formula & symmetry & system & theory & remark & result \\
\hline
interface of Zn$_{0.5}$Hg$_{0.5}$S with Al$_{0.6875}$In$_{0.3125}$P, (001) orientation, at the in-plane lattice constant of GaAs & - & - & ML-HSE06 + SOC & this method failed a lab check & valence band offset ΔE$_v$ (positive if lower in In$_{0.3125}$Al$_{0.6875}$P) -0.30 eV \\
interface between CuSe$_2$ and AlN(10$\bar{1}$0) & - & - & ML-r2SCAN with HSE06 band edges & this method failed a lab check & n-SBH 3.13 eV \\
WS$_2$(0001) [P6$_3$/mmc]/InPS$_4$(100) [I$\bar{4}$] & - & - & ML-r2SCAN+rVV10 with HSE06 band edges & - & valence band offset ΔE$_v$ (positive if lower in InPS$_4$) 1.97 eV \\
interface of Cd$_{0.8125}$Hg$_{0.1875}$Se with AlSb, (001) orientation, at the in-plane lattice constant of AlSb & - & - & ML-HSE06 + SOC & this method failed a lab check & valence band offset ΔE$_v$ (positive if lower in AlSb) -0.89 eV \\
GaAsS₃ & C2/m & - & ML-r2SCAN+rVV10 & without LO-TO splitting & highest-frequency Γ mode without LO–TO splitting 413 1/cm \\
YOF & P21/c & - & ML-r2SCAN & - & electronic contribution to the dielectric constant 3.11 \\
Rh$_2$Te$_2$BrCl & Cm & - & ML-HSE06 & - & predicted band gap E$_g$ 1.44 eV \\
iridium diboride (IrB$_2$) & Pmmn & (110) facet & ML-RPBE & - & N adsorption energy (RPBE) 0.12 eV \\
Cu₂ZnAlTe₄ & I4̄2m & - & ML-r2SCAN & - & intrinsic resistivity at 300 K 36.1 μΩ·cm \\
Ta2Mo3 & P4/mmm & - & ML-r2SCAN & - & predicted band gap E$_g$ 0.00 eV \\
glassy Co$_{82}$Mn$_{12}$Al$_6$ & - & - & ML-r2SCAN & a learned potential made the glass & mass per unit volume 8.14 g cm⁻³ \\
Y$_2$Al$_3$Co (0001) & R$\bar{3}$m & - & an ML model of the study of adsorption in HSE06 (starting from r2SCAN's structures) & - & E$_{ad}$ of Cl using HSE06 -2.48 eV \\
naphthalene (C$_{10}$H$_8$) & - & (010) facet, from the bulk band edges & ML-r2SCAN & - & ionization potential (IP) 5.09 eV \\
In$_2$CuMoIr$_2$ & P1 & - & ML-r2SCAN & - & heat of formation -0.13 eV atom⁻¹ \\
film of Ni(001) on YTaO$_4$($\bar{1}$11) (M′-fergusonite type) & - & - & ML-r2SCAN+rVV10 & this method failed a lab check & work of separation W$_{sep}$ 1.41 J/m2 \\
CaNiCl$_5$ & C2/c & - & ML-r2SCAN+U & - & effective mass of holes 2.05 m0 \\
amorphous As87Mg13 oxynitride with 18% N & - & - & ML-r2SCAN & a learned potential made the glass & predicted band gap including tail states 2.67 eV \\
ZrTeSe2 & P2/m & - & ML-r2SCAN+rVV10 & - & predicted band gap E$_g$ 0.00 eV \\
Ta$_2$FeSi$_3$ & Cmmm & - & ML-PBEsol & - & intrinsic resistivity at 300 K 35.9 μΩ·cm \\
BaMgSnS$_4$ & Fdd2 & - & ML-r2SCAN+rVV10 & - & effective mass of electrons 0.92 m0 \\
GaSi7Pd2Au14 & I41/amd & - & ML-r2SCAN & - & shear modulus μ 25.8 GPa \\
Si$_{41}$C$_{54}$H$_5$ glass (2.728 g/cm3) & - & - & ML-r2SCAN+rVV10 & a learned potential made the glass & energy of formation 0.24 eV atom⁻¹ \\
LiInMo2O8 & R-3m & - & ML-r2SCAN & - & electronic contribution to the dielectric constant 3.30 \\
interface of GaSb$_{0.625}$P$_{0.375}$ with In$_{0.1875}$Al$_{0.5}$Ga$_{0.3125}$As$_{0.375}$P$_{0.625}$, (001) orientation, at the in-plane lattice constant of GaAs & - & - & ML-HSE06 + SOC & this method failed a lab check & valence band offset ΔE$_v$ (positive if lower in In$_{0.1875}$Al$_{0.5}$Ga$_{0.3125}$As$_{0.375}$P$_{0.625}$) 1.19 eV \\